Y4BiO2 [Cmcm], (023) surface / ML-r2SCAN+rVV10 / electron work function 3.19 eV
Sc3Zn [Imma], (110) surface / ML-r²SCAN / electron work function 3.42 eV
TaNbN3 [R-3], (2-1-13) surface / ML-r²SCAN / electron work function 4.10 eV
EuLu2Po4 [P2/m], (10-1) surface / ML-r2SCAN+rVV10 / electron work function 3.72 eV
NdGaSe2 [Cmcm], (011) surface / ML-r2SCAN+rVV10 / electron work function 3.98 eV
Cu4Ag8Sn4Ir2Pd3 [Cm], (010) surface / ML-r²SCAN / electron work function 4.54 eV
O2ReLi [Fm-3m], (331) surface / ML-r²SCAN / electron work function 3.78 eV
Ba12Pd5Ag [C2/m], (131) surface / ML-r2SCAN+rVV10 / electron work function 2.44 eV
DyAs [Amm2], (031) surface / ML-r²SCAN / electron work function 3.76 eV
U8Si2C7 [Amm2], (140) surface / ML-r²SCAN / electron work function 2.84 eV
Li3Ta4Ti2Ir3 [Pm-3n], (211) surface / ML-r²SCAN / electron work function 3.67 eV
ScFe2GeC [Cmcm], (130) surface / ML-r²SCAN / electron work function 4.24 eV